formula, space group, method, work function [eV]
Sb2CoRh(212) surface, "P4/mmm, no. 123", ML-DFT (r2SCAN), 4.59
SrCu2Ge2(010) surface, "Pnma, no. 62", ML-DFT (r2SCAN), 3.70
NaZnSi(100) surface, "Pnma, no. 62", ML-DFT (r2SCAN), 2.49
ZrTa2C(201) surface, "Cmmm, no. 65", ML-DFT (r2SCAN), 4.17